Machine-learning estimates, not calculations

{"compound": "AgMg(110) on TaN-ended Ta2N(10−11) (ε-Fe2N structure)", "method": "ML-predicted r2SCAN+rVV10", "remark": "this method has passed no lab check, and failed one on pairs that react", "work of separation [J/m²]": 2.01}
{"compound": "I-42d CdGeAs2(110) on R-3m TlBiS2(10-14)", "method": "ML-predicted r2SCAN+rVV10", "work of separation [J/m²]": 0.65}
{"compound": "orthorhombic Zr2Se(010)/cubic NiMnSb(111) junction", "method": "ML-predicted r2SCAN+rVV10", "work of separation [J/m²]": 2.75}
{"compound": "hexagonal Ta3AlC2(0001)/tetragonal tin(100) junction", "method": "ML-predicted r2SCAN+rVV10", "work of separation [J/m²]": 3.18}
{"compound": "trigonal hafnium ditelluride (0001)/indium monoselenide (0001) [P-6m2] junction", "method": "ML-predicted r2SCAN+rVV10", "remark": "this method failed a lab check: work of separation", "work of separation [J/m²]": 0.27}
{"compound": "orthorhombic phosphorus pentoxide (100)/cubic barium telluride (100) junction", "method": "ML-predicted r2SCAN+rVV10", "work of separation [J/m²]": 0.35}
{"compound": "Pm-3m LiTl(111) on Fm-3m Pt(100)", "method": "ML-predicted r2SCAN+rVV10", "work of separation [J/m²]": 3.55}
{"compound": "hexagonal molybdenum phosphide (10-11)/orthorhombic scandium(III) telluride (001) junction", "method": "ML-predicted r2SCAN+rVV10", "remark": "this method failed a lab check: work of separation", "work of separation [J/m²]": 1.5}
{"compound": "R-3m PdCoO2(01-12) on P31c Ge3N4(10-10)", "method": "ML-predicted r2SCAN+rVV10", "remark": "this method failed a lab check: work of separation", "work of separation [J/m²]": 1.41}
{"compound": "Fe(110) on Sb2O3(100) (valentinite structure)", "method": "ML-predicted r2SCAN+rVV10", "remark": "this method failed a lab check: a work of adhesion's change between two substrates", "work of separation [J/m²]": 0.98}
{"compound": "cubic iridium(100)/rhombohedral cuprous chromite (01-12) junction", "method": "ML-predicted r2SCAN+rVV10", "remark": "this method failed a lab check: work of separation", "work of separation [J/m²]": 2.19}
{"compound": "tetragonal Hf2Ge(112)/cubic SiC2N4(111) junction", "method": "ML-predicted r2SCAN+rVV10", "remark": "this method failed a lab check: work of separation", "work of separation [J/m²]": 1.83}
{"compound": "FeB-structured titanium monosilicide (001)–platinum(111) interface", "method": "ML-predicted r2SCAN+rVV10", "remark": "this method has passed no lab check, and failed one on pairs that react", "work of separation [J/m²]": 4.68}
{"compound": "cubic YZn(110)/tetragonal molybdenum dioxide (100) junction", "method": "ML-predicted r2SCAN+rVV10", "work of separation [J/m²]": 2.97}
{"compound": "hexagonal Nb3S4(10-10)/tetragonal calcium peroxide (001) junction", "method": "ML-predicted r2SCAN+rVV10", "remark": "this method failed a lab check: work of separation", "work of separation [J/m²]": 3.04}
{"compound": "Fm-3m Pd(111) on F-43m InP(111)B", "method": "ML-predicted r2SCAN+rVV10", "remark": "this method failed a lab check: work of separation", "work of separation [J/m²]": 3.05}
{"compound": "Pm-3m TmMg(110) on Pca21 ZrO2(100)", "method": "ML-predicted r2SCAN+rVV10", "remark": "this method failed a lab check: work of separation", "work of separation [J/m²]": 2.04}
{"compound": "orthorhombic Pd2B(110)/cubic germanium telluride (111) junction", "method": "ML-predicted r2SCAN+rVV10", "remark": "this method failed a lab check: work of separation", "work of separation [J/m²]": 1.5}
{"compound": "Pnma LaGaO3(001) on F-43m ScPdSb(110)", "method": "ML-predicted r2SCAN+rVV10", "work of separation [J/m²]": 1.66}
{"compound": "tetragonal manganese aluminum (001)/rhombohedral thallium bismuth sulfide (10-14) junction", "method": "ML-predicted r2SCAN+rVV10", "remark": "this method failed a lab check: work of separation", "work of separation [J/m²]": 2.06}
{"compound": "I41/a BaWO4(001) on R-3c Fe2O3(10-11)", "method": "ML-predicted r2SCAN+rVV10", "work of separation [J/m²]": 0.95}
{"compound": "cubic silver(111)/cubic indium antimonide (110) junction", "method": "ML-predicted r2SCAN+rVV10", "remark": "this method failed a lab check: work of separation", "work of separation [J/m²]": 1.1}
{"compound": "YB-terminated aluminium diboride-structured yttrium diboride (11−21)–iron(110) interface", "method": "ML-predicted r2SCAN+rVV10", "remark": "this method has passed no lab check, and failed one on pairs that react", "work of separation [J/m²]": 4.1}
{"compound": "Fm-3m Co2MnSi(110) on P4/nmm BaHI(001)", "method": "ML-predicted r2SCAN+rVV10", "remark": "this method failed a lab check: work of separation", "work of separation [J/m²]": 0.42}
{"compound": "cubic Co2MnGa(110)/monoclinic Nb2Se(001) junction", "method": "ML-predicted r2SCAN+rVV10", "work of separation [J/m²]": 2.14}
{"compound": "tantalum nitride (10-10) [P-6m2]/cubic rubidium chloride (100) junction", "method": "ML-predicted r2SCAN+rVV10", "remark": "this method failed a lab check: work of separation", "work of separation [J/m²]": 0.26}
{"compound": "cubic ZrMo2(111)/rhombohedral PtTe(0001) junction", "method": "ML-predicted r2SCAN+rVV10", "work of separation [J/m²]": 2.48}
{"compound": "tetragonal niobium arsenide (101)/cubic SrMg(110) junction", "method": "ML-predicted r2SCAN+rVV10", "work of separation [J/m²]": 2.21}
{"compound": "cubic tantalum(100)/orthorhombic AlGaN2(110) [wurtzite (10-10)] junction", "method": "ML-predicted r2SCAN+rVV10", "remark": "this method failed a lab check: work of separation", "work of separation [J/m²]": 2.99}
{"compound": "orthorhombic Fe3Al2Si4(021)/cubic hafnium carbide (100) junction", "method": "ML-predicted r2SCAN+rVV10", "work of separation [J/m²]": 2.68}
{"compound": "P4/nmm HfSiS(001) on I-43d Bi4Ge3O12(100)", "method": "ML-predicted r2SCAN+rVV10", "remark": "this method failed a lab check: work of separation", "work of separation [J/m²]": 0.62}
{"compound": "orthorhombic Na2PtO2(011)/monoclinic barium bismuthate (10-1) junction", "method": "ML-predicted r2SCAN+rVV10", "work of separation [J/m²]": 0.91}